Estimates for ideal, clean interfaces

| compound | theory | remark | work of separation [J/m²] |
|---|---|---|---|
| Ca (001) coating on Sr-terminated SrHfO3 (101) | ML-estimated r²SCAN+rVV10 | this method failed a lab check: a work of adhesion's change between two substrates | 0.66 |
| P42/mnm V8N(100) on P4/nmm PaAs2(001) | ML-estimated r²SCAN+rVV10 | - | 3.61 |
| bct In (001) grown on tetragonal Bi2O2Se (112) | ML-estimated r²SCAN+rVV10 | this method failed a lab check: work of separation | 0.8 |
| cubic Ni3Ge (110) grown on rhombohedral RhF3 (01-12) | ML-estimated r²SCAN+rVV10 | this method failed a lab check: work of separation | 2.13 |